ML-r2SCAN with HSE06 band edges gives silicon on the antimony site (Si_Sb) in chalcopyrite MgSiSb2 (in the growth that favours it most) (remark: further charges may be stable) a formation energy with Fermi level in mid gap of 0.97 eV.

ML-HSE06 gives a chlorine-for-oxygen substitution (Cl_O) in NbLaCa2O6 in No. 7 (remark: further charges may be stable) a transition level above valence band (+1/0) of 4.30 eV.